Surrogate-model predictions

[estimated r2SCAN+rVV10] BaAg5(0001) deposited on Ti2AlC(0001): work of separation = 3.1 J/m²
[estimated r2SCAN+rVV10] CaAgP(10-10) deposited on CdAs2(100): work of separation = 1.3 J/m²
[estimated r2SCAN+rVV10] Pm-3m RbHgF3(100) on I4/mmm XeF2(101): work of separation = 0.3 J/m²
[estimated r2SCAN+rVV10] R32 Ni3Se2(10-11) on Cmce Ba5Sb4(100) (remark: this method failed a lab check: work of separation): work of separation = 1.1 J/m²